Machine-learning estimates, not calculations

Within estimated DFT-HSE06, the vanadium interstitial next to C-site Cl in 4H-carborundum is found to have a binding energy of the complex (positive = bound) for (Cl_C–vanadium_i)••• from Cl_C•• + vanadium_i• of 0.18 eV. The vanadium interstitial next to Hf-site C in baddeleyite-type hafnium dioxide was studied in estimated DFT-HSE06 (remark: shallow levels aren't counted), where its (4-/5-) level relative to the valence band maximum equals 5.51 eV.